Surrogate-model predictions

We ran ML-HSE06 on a P–Hf defect pair (P_O–Hf_Si) in alpha-quartz SiO2 (P3221, trigonal) (remark: shallow levels aren't counted) and found that its (+/2+) defect level above the top of the valence band is 1.69 eV.
When a Na–N defect pair (Na_i–N_As) in GaAs is calculated with ML-estimated HSE06 (remark: shallow levels aren't counted), the (-/+) defect level above the top of the valence band is 1.22 eV.
We ran ML-HSE06 on interstitial Be next to interstitial O in monoclinic HfO2 (P21/c) (remark: shallow levels aren't counted) and found that its (0/2+) defect level above the top of the valence band is 1.74 eV.
When Cl on C's site next to Pd on Si's site in 4H-SiC (P63mc) is calculated with ML-predicted HSE06 (remark: shallow levels aren't counted), the (+/2+) defect level above the top of the valence band is 0.97 eV.
We ran ML-estimated HSE06 on a Si–Si defect pair (Si_i–Si_i) in Si (remark: shallow levels aren't counted) and found that its (0/+) defect level above the top of the valence band is 0.37 eV.
When a Sr–Re defect pair (Sr_Al–Re_Al) in theta-Al2O3 is calculated with ML-predicted HSE06 (remark: shallow levels aren't counted), the (0/+) defect level above the top of the valence band is 2.84 eV.
We ran estimated HSE06 on Al on Si's site next to As on Si's site in Si2N2O (Cmc21) (remark: shallow levels aren't counted) and found that its (0/+) defect level above the top of the valence band is 0.17 eV.
We ran surrogate HSE06 on a Mn–Ge defect pair (Mn_Al–Ge_Al) in AlN (remark: shallow levels aren't counted) and found that its (2+/3+) defect level above the top of the valence band is 0.08 eV.